Calculated results with some random noise added

Q: What does approximate HSE06 give for Ag_i in the +1 charge state in GaSb (zinc-blende)?
A: The migration enthalpy (in all three dimensions) is 0.46 eV.

Q: What does approximate HSE06 give for a complex of a gallium atom occupying an aluminum site and interstitial copper in α-Al2O3 (space group R-3c) (remark: the host may rearrange around Ga_Al–Cu_i(-1))?
A: The +1/-1 ionization level above the VBM is 6.31 eV.

Q: What does approximate HSE06 give for B on Si's site in 4H-SiC?
A: The ε(0/-1) referenced to the valence band edge is 0.05 eV.

Task: estimate the approximate HSE06 result for the C_Si substitutional defect in the first coordination shell of substitutional C on the Si site in silicon.
Answer: binding energy (positive if they attract) (C_Si(0) + C_Si(0) + 2 e⁻ → C_Si–C_Si(-2)) -0.65 eV